# Learned estimates of DFT results for real and hypothetical materials

[ML-DFT-r2SCAN] tetragonal PaRb3F8 (space group I4/mmm): predicted direct band gap = 5.02 eV
[ML-DFT-r2SCAN] monoclinic TiMnLa2O6 (space group P21/c): magnetic ordering temperature in the mean-field approximation = 38 K
[ML-DFT-r2SCAN] Ba2Mg5Si8S22(SH)2 (space group C2/m): longitudinal wave speed cL = 4.92 km s⁻¹
[ML-DFT-r2SCAN] orthorhombic Hf6BW3C16 (space group Pnma): abs. cross section per particle volume (small sphere in water, 700–1350 nm) = 5.35 μm²/μm³